IrTc gate on HfO2 / ML-r2SCAN (remark: a learned potential made the glass; this method failed a lab check) / effective work function 4.41 eV